A fitted model's guesses (not calculations):

| Compound | Space group | Case | Theory | IP [eV] |
|---|---|---|---|---|
| C11H13ON4Cl | P1 | (10-2) surface, from the bulk band edges | ML-DFT (r2SCAN) | 5.82 |
| Lu2O3 (0001) surface | P-3m1 | from the bulk band edges | ML-DFT (r2SCAN) | 6.58 |
| Cr3O8Sr (131) surface | C2/m | from the bulk band edges | ML-hybrid DFT (HSE06) | 7.85 |
| Ag3AsSe4 (110) surface | Pmn2_1 | from the bulk band edges | ML-DFT (r2SCAN) | 5.37 |
| Ba3CaSb2Se9 (100) surface | Pnma | from the bulk band edges | ML-DFT (r2SCAN) | 5.08 |
| Ba2MnO11P3 (011) surface | P2_1/c | from the bulk band edges | ML-r²SCAN+U | 6.36 |
| Ca3ZnTa2O9 | P-3m1 | (10-11) surface, from the bulk band edges | ML-DFT (r2SCAN) | 6.08 |
| AgAsBaS3 (010) surface | P-1 | from the bulk band edges | ML-hybrid DFT (HSE06) | 5.62 |
| ZnCa4O5 | C2/m | (31-1) surface, from the bulk band edges | ML-DFT (r2SCAN) | 4.48 |
| CuPtRbS3 (0001) surface | P-31m | from the bulk band edges | ML-hybrid DFT (HSE06) | 2.57 |
| Bi2CoCu3Hf3O13 (11-20) surface | P3m1 | from the bulk band edges | ML-r²SCAN+U | 5.42 |
| CaMn4O5 (11-22) surface | P-62c | from the bulk band edges | ML-r²SCAN+U | 3.86 |
| K6O6W (11-20) surface | R-3 | from the bulk band edges | ML-hybrid DFT (HSE06) | 3.31 |
| CaF9K3Zn2 (10-11) surface | P-3m1 | from the bulk band edges | ML-hybrid DFT (HSE06) | 7.81 |
| KCdF3 | Pm-3m | (210) surface, from the bulk band edges | ML-hybrid DFT (HSE06) | 7.23 |
| VNbO5 | P21/c | (30-2) surface, from the bulk band edges | ML-DFT (r2SCAN) | 8.97 |